Learned estimates of DFT results for possibly hypothetical materials:

β-Ga₂O₃/β-In₀.₅Al₁.₅O₃ on a (010) β-AlGaO₃ substrate; an ML model of a dielectric-dependent hybrid + SOC (remark: this method failed a lab check); hole barrier from the first layer into the second: 0.21 eV
Sb₁₉Se₆₆Te₁₅ glass; an ML model of a learned potential; density: 5.01 g/cm³
Be (0001) on Li-ended LiAlO₂ (101) (γ-LiAlO2 type); ML-r2SCAN+rVV10 with HSE06 band edges; electron barrier: 3.25 eV
lanthanum molybdenum oxide (LaMoO₄) (P4/nbm); ML-r2SCAN+U (remark: without LO-TO splitting); top optical phonon: 814 cm-1
74HfO₂-15.6La₂O₃-10.4TiO₂ glass (mol%); ML-r2SCAN with HSE06's shift (remark: a learned potential made the glass; this method failed a lab check); estimated Tauc gap: 4.62 eV
strontium bismuth vanadium oxide (Sr₂BiV₃O₁₁) (P1̄), vanadium on the Bi site; ML-HSE06 (remark: further charges may be stable); transition level above valence band (+1/0): 1.93 eV
amorphous Sb78Ta22 oxide; an ML model of a learned potential; density: 4.98 g/cm³
Pd (111) on Al₂O₃ (011̄2) (corundum structure); ML-r2SCAN+rVV10 with HSE06 band edges; electron barrier: 4.69 eV
Sb₆₆S₃₄ glass; ML-r2SCAN with HSE06's shift (remark: a learned potential made the glass; this method failed a lab check); estimated Tauc gap: 0.48 eV
Li₃BN₂ (lithium nitridoborate) (P2₁/c), C at the N position, under the most favorable growth conditions for the defect; ML-r2SCAN with HSE06 band edges (remark: further charges may be stable); formation energy with Fermi level in mid gap: 1.49 eV
Al₂PS (P3̄m1), neutral vacant S site, S-rich; ML-HSE06; defect formation energy: 4.21 eV
S₄₂As₁₃Te₄₅ glass; ML-r2SCAN+rVV10 (remark: a learned potential made the glass); density: 4.37 g/cm³
CaTi₀.₇₅Hf₀.₂₅O₃/SrTiO₃ on a (001) CaZrO₃ substrate; an ML model of a dielectric-dependent hybrid + SOC (remark: this method failed a lab check); electron barrier from the first layer into the second: -0.22 eV
samarium cobalt gallium sulfide (Sm₃CoGaS₇) (P6₃); ML-r2SCAN+rVV10 (remark: without LO-TO splitting); top optical phonon: 396 cm-1
Ca₂Pd₅Hg intermetallic (I4mm); ML-r2SCAN; shear modulus: 32.5 GPa
Li₄HfBe₂₄Pt₆Au (Cm); ML-r2SCAN; estimated band gap: 0.00 eV
copper silicide (Cu₃Si₂) (R3̄m), (112̄0) facet; ML-r2SCAN; work function: 4.66 eV
TmCu(MoO₄)(OH)₃ (Pnma); ML-r2SCAN+U; shear modulus: 40.4 GPa
P4/nmm ZrS(001) on P63/mmc WS2(0001); ML-r2SCAN+rVV10 with HSE06 band edges (remark: this method failed a lab check); electron barrier: 0.28 eV
cesium potassium rubidium chloride (Cs₃K₂RbCl₆) (P422); ML-r2SCAN and r2SCAN+rVV10; electronic permittivity: 2.37
Mo₂C₅F₁₁ (C2/c); ML-r2SCAN+rVV10; shear modulus: 7.2 GPa
Sr₈Ca₁₂Sb₁₀S₅ (I4/mmm); ML-HSE06; estimated band gap: 0.98 eV
Pa-3 ZnSe2(100) on P63/mmc InSe(0001); ML-r2SCAN+rVV10 with HSE06 band edges; valence offset (film less substrate): 0.30 eV
Sr₂CoAsO₆ (Fm3̄m); ML-r2SCANh; energy of formation: -2.18 eV/atom
CaPSn (Cmcm); ML-r2SCAN+rVV10; estimated band gap: 0.00 eV
ScPd2Ga on In2AsP(110); ML-r2SCAN with HSE06 band edges (remark: this method failed a lab check); electron barrier: -0.21 eV
72.6TiO₂-27.4B₂O₃ glass (mol%); ML-r2SCAN with HSE06's shift (remark: a learned potential made the glass; this method failed a lab check); estimated Tauc gap: 4.18 eV
53.4TeO₂-33CaO-13.6Ta₂O₅ glass (mol%); ML-r2SCAN with HSE06's shift (remark: a learned potential made the glass; this method failed a lab check); estimated Tauc gap: 3.99 eV
Mg₂InAg intermetallic (P4/mmm); ML-r2SCAN+rVV10; bulk modulus: 57 GPa
Ge₁₉Si₄Te₆₉Se₈ glass; ML-r2SCAN (remark: a learned potential made the glass); static dielectric constant: 23.0
lithium thallium oxide (LiTlO₂) (I4₁/amd); ML-r2SCAN; bulk modulus: 92 GPa
Be3Zn2Cd3S8 (Cc), Al on Be's site; ML-DD-RSH-CAM (remark: further charges may be stable); transition level above valence band (+1/0): 4.01 eV